Estimated by a model fitted to DFT

I-42d CuGaS2(110) on P4/nmm SrHBr(001)
functional: ML-estimated r2SCAN+rVV10
interface separation energy: 0.21 J m⁻²

ScSi (010)/BaCu2Se2 (001)
functional: ML-estimated r2SCAN+rVV10
remark: this method failed a lab check: work of separation
interface separation energy: 2.27 J m⁻²

HfSe2 (0001)/PbI2 (0001) [4H polytype]
functional: ML-estimated r2SCAN+rVV10
interface separation energy: 0.18 J m⁻²

Ta2B (101)/ScVO4 (101)
functional: ML-estimated r2SCAN+rVV10
remark: this method failed a lab check: work of separation
interface separation energy: 2.56 J m⁻²

Pt (111)/Na3Sb (10-10)
functional: ML-estimated r2SCAN+rVV10
remark: this method failed a lab check: work of separation
interface separation energy: 1.48 J m⁻²

Nb3B2 (110)/Cu3Al (100)
functional: ML-estimated r2SCAN+rVV10
interface separation energy: 3.74 J m⁻²

I4/mmm Pt2Si(101) on R-3m BaNiF6(11-20)
functional: ML-estimated r2SCAN+rVV10
remark: this method failed a lab check: work of separation
interface separation energy: 1 J m⁻²

R-3m Ca2AsI(10-14) on Fm-3m SnTe(100)
functional: ML-estimated r2SCAN+rVV10
interface separation energy: 0.89 J m⁻²

NbC (100)/RhTe (10-10)
functional: ML-estimated r2SCAN+rVV10
interface separation energy: 0.92 J m⁻²

SrSb2O6 (10-11)/FeAs2 (010)
functional: ML-estimated r2SCAN+rVV10
interface separation energy: 0.99 J m⁻²

HfB12 (110)/Mn5Ge3 (10-10)
functional: ML-estimated r2SCAN+rVV10
interface separation energy: 3.66 J m⁻²

C2/m Pt3Si(11-1) on P63/mmc NiSb(10-10)
functional: ML-estimated r2SCAN+rVV10
interface separation energy: 2.36 J m⁻²

F-43m InSb(110) on Pnma LaGaO3(100)
functional: ML-estimated r2SCAN+rVV10
interface separation energy: 0.68 J m⁻²

Pd (100)/CsAu (110)
functional: ML-estimated r2SCAN+rVV10
remark: this method failed a lab check: work of separation
interface separation energy: 1.52 J m⁻²

Pnma HfSi(110) on I41/amd In2S3(001)
functional: ML-estimated r2SCAN+rVV10
remark: this method failed a lab check: work of separation
interface separation energy: 1.33 J m⁻²

Zr3O (10-11)/ZrAl3 (001)
functional: ML-estimated r2SCAN+rVV10
interface separation energy: 3.18 J m⁻²

ZnSnP2 (101)/NbBO4 (100)
functional: ML-estimated r2SCAN+rVV10
interface separation energy: 0.65 J m⁻²

ZrMo2 (110)/CoB (001)
functional: ML-estimated r2SCAN+rVV10
interface separation energy: 4.81 J m⁻²

NbRh3 (100)/Sb2AsS2 (20-1)
functional: ML-estimated r2SCAN+rVV10
remark: this method failed a lab check: work of separation
interface separation energy: 2.23 J m⁻²

V5Si3 (101)/MgPd (111)
functional: ML-estimated r2SCAN+rVV10
interface separation energy: 3.08 J m⁻²

ThIr5 (0001)/BeO (0001)A
functional: ML-estimated r2SCAN+rVV10
remark: this method failed a lab check: work of separation
interface separation energy: 1.93 J m⁻²

Hf (0001)/VN (110)
functional: ML-estimated r2SCAN+rVV10
remark: this method has passed no lab check, and failed one on pairs that react
work of interfacial separation per unit area: 4.9 J m⁻²

VB2 (10-12)/Al (111)
functional: ML-estimated r2SCAN+rVV10
interface separation energy: 3.15 J m⁻²

P63/mmc Ti(10-11) on Pm-3m TmAu(110)
functional: ML-estimated r2SCAN+rVV10
interface separation energy: 3.05 J m⁻²